These calculated values have been blurred a little, so none is exact

{"compound": "monoclinic HfO2", "space_group": "P21/c", "system": "interstitial O next to interstitial O", "method": "approximate HSE06 hybrid DFT", "ε(+/2+) − E_v [eV]": 1.82}